Calculated results with some random noise added

[approximate DFT (r2SCAN)] α-quartz SiO2, interstitial Au diffusion, singly negative: migration barrier (along [0 0 1]) = 0 eV
[approximate hybrid DFT (HSE06)] GeO2 in P42/mnm, Ta migration by the vacancy mechanism, rutile, on Ge's site, paired with a vacancy of Ge, charge -3: migration barrier (along [0 0 1]) = 4.38 eV
[approximate DFT (r2SCAN)] wurtzite GaN, interstitial Ta diffusion, doubly positive, unpaired electrons: 1: migration barrier (within the (0 0 1) plane) = 0.93 eV
[approximate DFT (r2SCAN)] Si in Fd-3m, Ag migration by the interstitial mechanism, diamond-cubic, charge +1: migration barrier (in all three dimensions) = 0.25 eV
[approximate DFT (r2SCAN)] orthorhombic YF3, interstitial H diffusion, singly negative: migration barrier (in all three dimensions) = 0.64 eV
[approximate DFT (r2SCAN)] SnO in P4/nmm, Co migration by the interstitial mechanism, tetragonal, charge +1, unpaired electrons: 2: migration barrier (within the (0 0 1) plane) = 0.55 eV